Estimates, from a fitted model

For each compound: ML-estimated bulk modulus [GPa]; ML-estimated Young's modulus E [GPa]; ML-estimated volume per atom [Å³/atom]; ML-estimated linear thermal expansion coefficient [10⁻⁶/K]; ML-estimated melting point [kelvins]
AsH$_{5}$NPS$_{6}$: 13.7 18 16.8 25.0 477
Sr$_{0.9}$Fe$_{0.1}$O: 99 130 16.8 13.0 1989
GaH: 23.9 45 14.3 21.0 391
Sb$_{3}$Te$_{2}$ (P2$_{1}$/m): 37.7 47 31 16.1 800
Ge$_{4}$N$_{7}$SrYb: 148 220 12.8 5.9 2029
Zr0.13Sc0.5F3.87: 13.8 24 15.0 24.6 397
Ba$_{0.2}$Mg$_{0.8}$SO$_{4}$: 55 90 12.1 14.7 1130
LiO$_{2}$S: 27.8 39 13.6 25.7 627
Zn$_{0.9}$Fe$_{0.1}$Se: 62 70 23 8.4 1511
Mg$_{0.962}$Al$_{0.098}$Si$_{0.3384}$Ge$_{0.6016}$O$_{2.989}$: 143 190 10.6 7.3 1732
CuF (copper monofluoride): 62 37 13.4 10.0 867
F$_{5}$K$_{3}$Mn: 41.4 48 16.9 24.7 1066
Hf$_{0.98}$Ti$_{0.02}$C$_{0.97}$: 243 450 12.7 7.3 4061
Li0.9Na0.1N3: 21.3 38 11.4 47.6 517
Al$_{2}$OW$_{3}$: 249 300 13.7 7.5 2087
Nb2Si: 193 300 16.3 8.0 2718
BaFZr: 41.6 52 26 16.8 1342
Al$_{2}$Lu$_{2}$O$_{7}$Sr: 188 270 11.0 8.8 2088
Fe$_{2.1}$Na$_{0.9}$N$_{1.1}$: 80 110 12.9 20.2 1281
GdAs5: 56 77 23 12.0 1148
SiBr4O12: 26.1 42 15.0 36.2 505
SbSCl: 24.3 32 25 22.7 638
H$_{5}$INi$_{6}$O$_{23}$S$_{6}$: 56 90 11.2 14.6 1010
TiN$_{2}$ (titanium dinitride): 306 470 8.6 7.5 2027